Machine-learning estimates, not calculations

## YGe$_{3}$(010) (Cmcm) with a CoB(210) (Pnma) overlayer
ML-estimated r²SCAN+rVV10 results
work of separation W$_{sep}$: 3.33 J m⁻²

## LaCd(111) (Pm-3m) with a Mo$_{5}$Si$_{3}$(101) (I4/mcm) overlayer
ML-estimated r²SCAN+rVV10 results
work of separation W$_{sep}$: 2.93 J m⁻²